TiTe2/1L MoSe2; ML-r²SCAN+rVV10; unrelaxed work of separation W_sep: 0.28 J m⁻²
monolayer HfSe2 on IrTe2; ML-r²SCAN+rVV10; unrelaxed work of separation W_sep: 0.28 J m⁻²
Cu(111)/1L MoS2; ML-r²SCAN+rVV10; unrelaxed work of separation W_sep: 1.00 J m⁻²
ZrN(100)/1L MoSe2; ML-r²SCAN+rVV10; unrelaxed work of separation W_sep: 1.13 J m⁻²
monolayer ZrNCl on ZrSiTe; ML-r²SCAN+rVV10; unrelaxed work of separation W_sep: 0.22 J m⁻²
monolayer WSSe (S side down) on PdBi2; ML-r²SCAN+rVV10; unrelaxed work of separation W_sep: 0.35 J m⁻²
monolayer PtS2 on Pt3Sn(111); ML-r²SCAN+rVV10; unrelaxed work of separation W_sep: 1.21 J m⁻²
NbSe2/1L MoSi2N4; ML-r²SCAN+rVV10; unrelaxed work of separation W_sep: 0.30 J m⁻²
AuAl2(111)/1L SnSe; ML-r²SCAN+rVV10; unrelaxed work of separation W_sep: 1.16 J m⁻²
monolayer WSi2N4 on In(101); ML-r²SCAN+rVV10; unrelaxed work of separation W_sep: 0.32 J m⁻²
monolayer GeSe on Nb(100); ML-r²SCAN+rVV10; unrelaxed work of separation W_sep: 5.26 J m⁻²
TiN(110)/1L WS2; ML-r²SCAN+rVV10; unrelaxed work of separation W_sep: 1.10 J m⁻²
HfTe2/1L GaTe; ML-r²SCAN+rVV10; unrelaxed work of separation W_sep: 0.23 J m⁻²
PdBi2/1L ZrNCl; ML-r²SCAN+rVV10; unrelaxed work of separation W_sep: 0.29 J m⁻²
monolayer GeS on Y(0001); ML-r²SCAN+rVV10; unrelaxed work of separation W_sep: 4.75 J m⁻²
ZrSiTe/1L PbI2; ML-r²SCAN+rVV10; unrelaxed work of separation W_sep: 0.19 J m⁻²
monolayer BiOCl on ZrSiSe; ML-r²SCAN+rVV10; unrelaxed work of separation W_sep: 0.22 J m⁻²
Zn(10-10)/1L TiS3; ML-r²SCAN+rVV10; unrelaxed work of separation W_sep: 0.45 J m⁻²
Pt(100)/1L BiOI; ML-r²SCAN+rVV10; unrelaxed work of separation W_sep: 0.97 J m⁻²
Y(0001)/1L MoSSe (S side down); ML-r²SCAN+rVV10; unrelaxed work of separation W_sep: 2.52 J m⁻²
Mg(10-10)/1L SnO; ML-r²SCAN+rVV10; unrelaxed work of separation W_sep: 0.37 J m⁻²
PdTe2/1L GaTe; ML-r²SCAN+rVV10; unrelaxed work of separation W_sep: 0.26 J m⁻²
Pd(110)/1L GaTe; ML-r²SCAN+rVV10; unrelaxed work of separation W_sep: 1.57 J m⁻²
Ru(0001)/1L GaTe; ML-r²SCAN+rVV10; unrelaxed work of separation W_sep: 1.37 J m⁻²
Ir(100)/1L arsenene; ML-r²SCAN+rVV10; unrelaxed work of separation W_sep: 2.55 J m⁻²
Zr(10-10)/1L PbI2; ML-r²SCAN+rVV10; unrelaxed work of separation W_sep: 2.63 J m⁻²
Cu(110)/1L SnSe; ML-r²SCAN+rVV10; unrelaxed work of separation W_sep: 1.56 J m⁻²
TiC(100)/1L PtS2; ML-r²SCAN+rVV10; unrelaxed work of separation W_sep: 0.69 J m⁻²
Ru(10-11)/1L HfSe2; ML-r²SCAN+rVV10; unrelaxed work of separation W_sep: 1.45 J m⁻²
monolayer WSSe (Se side down) on Sn(101); ML-r²SCAN+rVV10; unrelaxed work of separation W_sep: 0.36 J m⁻²
Ir(110)/1L MoSi2N4; ML-r²SCAN+rVV10; unrelaxed work of separation W_sep: 0.77 J m⁻²
Au(100)/1L PtS2; ML-r²SCAN+rVV10; unrelaxed work of separation W_sep: 0.85 J m⁻²